Surrogate-model predictions

Calculations on H migration by the vacancy mechanism in CoSi2 (space group Fm-3m) (fluorite-type, on Co's site, paired with a vacancy of Co) with ML-DFT-r2SCAN yield a migration barrier of 2.31 eV.
With ML-predicted DFT-r2SCAN, we obtain for Zn-vacancy-assisted migration of Zn-site C in zinc oxide (2- charge state) a migration barrier of 2.7 eV.
Calculations on Si-vacancy-assisted migration of Si-site Zn in nickel monosilicide (space group No. 62) (orthorhombic) with estimated DFT-r2SCAN yield a migration barrier of 1.75 eV.
With surrogate DFT-r2SCAN, we obtain for C-vacancy-assisted migration of C-site Cd in silicon carbide (space group No. 186) (4H, 2+ charge state) a migration barrier of 4.38 eV.
With surrogate DFT-r2SCAN, we obtain for Ga-vacancy-assisted migration of Ga-site Fe in gallium nitride (2+ charge state) a migration barrier of 2.81 eV.
With ML-DFT-r2SCAN, we obtain for Y-vacancy-assisted migration of Y-site W in yttrium oxide (space group No. 206) (bixbyite, neutral charge state) a migration barrier of 3.29 eV.
Calculations on In-vacancy-assisted migration of In-site Re in indium phosphide (1+ charge state) with ML-DFT-r2SCAN yield a migration barrier of 2.26 eV.
With ML-predicted DFT-r2SCAN, we obtain for Ru interstitial migration in hafnium oxide (space group No. 29) (polar orthorhombic, 3+ charge state) a migration barrier of 3.2 eV.
With ML-DFT-HSE06, we obtain for As migration by the interstitial mechanism in In2O3 (space group Ia-3) (bixbyite, charge +1) a migration barrier of 1.25 eV.
Calculations on S interstitial migration in lanthanum aluminate (space group No. 167) (rhombohedral, 2- charge state) with ML-predicted DFT-r2SCAN yield a migration barrier of 1.27 eV.
Calculations on Pt migration by the interstitial mechanism in ZrSiO4 (space group I41/amd) (zircon-type, charge +2) with ML-estimated DFT-r2SCAN yield a migration barrier of 1.09 eV.
Calculations on Te migration by the interstitial mechanism in Si3N4 (space group P63/m) (β-phase, charge 0) with ML-estimated DFT-r2SCAN yield a migration barrier of 0.18 eV.
Calculations on P interstitial migration in aluminum nitride (5+ charge state) with ML-DFT-r2SCAN yield a migration barrier of 3.04 eV.
With surrogate DFT-r2SCAN, we obtain for Mn interstitial migration in titanium dioxide (space group No. 136) (rutile, 1+ charge state) a migration barrier of 0.76 eV.
Calculations on Ir-vacancy-assisted migration of Ir-site Pt in iridium with ML-predicted DFT-r2SCAN yield a migration barrier of 2.57 eV.
With ML-predicted DFT-HSE06, we obtain for In interstitial migration in zinc telluride (1+ charge state) a migration barrier of 0.97 eV.
Calculations on Si-vacancy-assisted migration of Si-site Ge in nickel disilicide (space group No. 225) (fluorite-type) with surrogate DFT-r2SCAN yield a migration barrier of 1.78 eV.
With surrogate DFT-r2SCAN, we obtain for Ga-vacancy-assisted migration of Ga-site K in gallium phosphide (5- charge state) a migration barrier of 2.29 eV.
With estimated DFT-r2SCAN, we obtain for Mn migration by the interstitial mechanism in Al2O3 (space group R-3c) (corundum, charge 0) a migration barrier of 2.38 eV.
Calculations on Sr interstitial migration in zirconia (space group No. 14) (monoclinic, 2+ charge state) with estimated DFT-r2SCAN yield a migration barrier of 2.22 eV.
With ML-DFT-r2SCAN, we obtain for Zn-vacancy-assisted migration of Zn-site Nb in zinc selenide (1+ charge state) a migration barrier of 1.76 eV.
With ML-predicted DFT-r2SCAN, we obtain for Hf interstitial migration in germanium (neutral charge state) a migration barrier of 1.84 eV.
Calculations on Ge-vacancy-assisted migration of Ge-site In in germanium dioxide (space group No. 136) (rutile, 5- charge state) with estimated DFT-r2SCAN yield a migration barrier of 2.59 eV.
Calculations on Pt interstitial migration in scandium oxide (space group No. 206) (bixbyite, 2+ charge state) with surrogate DFT-r2SCAN yield a migration barrier of 1.79 eV.